These calculated values have been blurred a little, so none is exact

| Crystal | Case | Functional | Remark | Migration energy (E_m) parallel to [0 0 1] [eV] |
|---|---|---|---|---|
| polar orthorhombic hafnium dioxide | migration of the vanadium interstitial, 2+ charge state, unpaired electrons: 3 | approximate r2SCAN | r2SCAN's barrier changed by +0.32 eV from the smaller supercell to the larger, so it may not be converged in the cell's size | 2.86 |